Machine-learning estimates, not calculations

- cubic GaSb(100)/tetragonal AgIn₅Se₈(001): surrogate r²SCAN+rVV10 interface separation energy 0.64 J/m²
- P63/mmc Ti2InN(0001) on Pna21 ZnGeN2(100): surrogate r²SCAN+rVV10 (remark: this method failed a lab check: work of separation) interface separation energy 4.12 J/m²
- orthorhombic Ni₂Si(101)/cubic LiGa(111): surrogate r²SCAN+rVV10 interface separation energy 1.95 J/m²
- Pnma SrV2O6(100) on P63/mmc MoTe2(0001): surrogate r²SCAN+rVV10 interface separation energy 0.24 J/m²
- orthorhombic AuSn₄(010)/tetragonal V₈N(100): surrogate r²SCAN+rVV10 interface separation energy 3.16 J/m²
- cubic LaTe(100)/cubic MgAu(110): surrogate r²SCAN+rVV10 interface separation energy 1.28 J/m²
- rhombohedral Ti₈C₅(0001)/cubic NdHg(110): surrogate r²SCAN+rVV10 interface separation energy 2.93 J/m²
- cubic V₃Sb(110)/cubic Fe₃Al(100): surrogate r²SCAN+rVV10 interface separation energy 5.35 J/m²
- Cmmm BiTi8O7(010) on P4/mmm NbRu(101): surrogate r²SCAN+rVV10 interface separation energy 3.01 J/m²
- Fd-3m TiW(111) [bcc (111)] on P63mc ZnS(0001)B: surrogate r²SCAN+rVV10 (remark: this method failed a lab check: work of separation) interface separation energy 2.94 J/m²
- Imma Zn2SnO4(001) [spinel (100)] on F-43m LiAlGe(110): surrogate r²SCAN+rVV10 interface separation energy 1.74 J/m²
- cubic Pd(110)/tetragonal Cu₂ZnSnSe₄(100): surrogate r²SCAN+rVV10 (remark: this method failed a lab check: work of separation) interface separation energy 2.48 J/m²
- cubic Pd(100)/rhombohedral SnSb₂Te₄(0001): surrogate r²SCAN+rVV10 (remark: this method failed a lab check: work of separation) interface separation energy 2.14 J/m²
- orthorhombic W₂C(101)/monoclinic Ir₄Si₅(100): surrogate r²SCAN+rVV10 interface separation energy 4.14 J/m²
- AgMg(110) on a molybdenum disilicide-structured WSi₂(101) substrate: surrogate r²SCAN+rVV10 (remark: this method has passed no lab check, and failed one on pairs that react) work of interfacial separation per unit area 2.18 J/m²
- cubic Cu(100)/orthorhombic Hf₃AlN(010): surrogate r²SCAN+rVV10 interface separation energy 4 J/m²
- P4/nmm BiOI(001) on P213 FeSi(100): surrogate r²SCAN+rVV10 interface separation energy 0.6 J/m²
- rhombohedral Ti₂O₃(011̄2)/hexagonal Ru(101̄1): surrogate r²SCAN+rVV10 interface separation energy 3.31 J/m²
- orthorhombic HfGeTe₄(010)/orthorhombic ZrGeTe₄(010): surrogate r²SCAN+rVV10 interface separation energy 0.35 J/m²
- R-3m Bi3Se4(0001) on Fm-3m ScSe(100): surrogate r²SCAN+rVV10 interface separation energy 0.89 J/m²
- tetragonal V₃S(101)/orthorhombic Ge₂ON₂(010): surrogate r²SCAN+rVV10 (remark: this method failed a lab check: work of separation) interface separation energy 3.5 J/m²
- TaN(101̄0) (P6̄m2)/cubic ZrN(100): surrogate r²SCAN+rVV10 interface separation energy 2.2 J/m²
- tetragonal Ca₃BN₃(110)/trigonal SrMg₂N₂(0001): surrogate r²SCAN+rVV10 interface separation energy 1.07 J/m²
- cubic NbN(100)/tetragonal CuAu(110): surrogate r²SCAN+rVV10 interface separation energy 1.83 J/m²